a-As–Sb–Te–Se (33 at.% As, 11 at.% Sb, 25 at.% Te and 31 at.% Se) was studied in ML-r²SCAN+D3 (remark: a learned potential made the glass), where its formation energy per atom (ΔE_f) equals 0.01 eV per atom.

Within ML-r²SCAN+rVV10 with HSE06 band edges, Te-site Sb in zinc-blende ZnTe (remark: further charges may be stable) is found to have a (−1/0) charge transition level above the VBM of 0.32 eV.

rhombohedral Sr3CuAg4Pd8(11-20) surface in R3m, rhombohedral was studied in an ML model of the study of adsorption in HSE06 (starting from r²SCAN's structures), where its E_ad of Cl using HSE06 equals -1.97 eV.

Within ML-r²SCAN, K-doped Ir at 550 K is found to have a grain boundary segregation free energy of -2.13 eV.